Machine-learning estimates, not calculations

Within ML-HSE06, the B_{Ga}–In_{Ga} center in beta-gallium(III) oxide (C2/m) is found to have an association energy for Fermi level at the host's own trapped hole's level (> 0 is attractive) of 0.16 eV.

The P_{Hf}–Si_{Hf} center in baddeleyite-type hafnia was studied in ML-HSE06, where its association energy for neutral defects (> 0 is attractive) equals 0.74 eV.

The K_{Ga}–O_{N} center in gallium nitride (GaN) was studied in ML-estimated HSE06, where its association energy for (K_{Ga}–O_{N}) (q = -1) formed from K_{Ga} (q = -2) + O_{N} (q = +1) (> 0 is attractive) equals 2 eV.

Tungsten diffusing interstitially in zirconium dioxide (ZrO2) (P42/nmc) (tetragonal, charge state +2) was studied in estimated r²SCAN, where its migration barrier equals 2.16 eV.